Estimated by a model fitted to DFT

According to estimated r2SCAN+rVV10, tetragonal TaAs (001) on top of tetragonal AgTaF<sub>6</sub> (001) (remark: this method failed a lab check: work of separation) has a work per unit area to separate the interface into two free surfaces of 1.37 J m⁻².

At the estimated r2SCAN+rVV10 level, hexagonal ScB<sub>2</sub> (10-11) on top of trigonal SrGeTeO<sub>6</sub> (0001) (remark: this method failed a lab check: work of separation) shows a work per unit area to separate the interface into two free surfaces of 0.7 J m⁻².